Estimated by a model fitted to DFT

ML-estimated r²SCAN+rVV10 run on Pm-3n V3Sb(111) on P-62m CaAgP(0001) (remark: this method failed a lab check: work of separation) finished: work of interfacial separation = 1.78 J/m^2
ML-estimated r²SCAN+rVV10 run on Ti (10-10) on NbB (010) finished: work of interfacial separation = 4.76 J/m^2